Predictions of a model fitted to DFT

Formula  Space group  System  Method  Result
Fe3Ni6Zn  P21/m, No. 11  (1 1 3) slab  ML-RPBE  ΔE_O (RPBE) -0.17 eV
Mn4AuZnN2  Amm2, No. 38  -  ML-r2SCAN  estimated band gap 0.00 eV
Ca2AlBi2  C2/m, No. 12  (0 0 1) slab  ML-r2SCAN  γ_surf 0.40 J m-2
CaIn2SnO6  R3, No. 146  -  ML-DD-r2SCANH with spin-orbit coupling  estimated band gap 4.54 eV